Surrogate-model predictions

Crystal & Method & Remark & Work of separation [J/m²] \\
\hline
Sn(110) (I4$_{1}$/amd)/MgO$_{2}$H$_{2}$(0001) (P$\bar{3}$m1) & ML-predicted r2SCAN+rVV10 & this method failed a lab check: work of separation & 0.24 \\
InTe(111) (Fm$\bar{3}$m)/Ga(001) (Cmce) & ML-predicted r2SCAN+rVV10 & - & 1.06 \\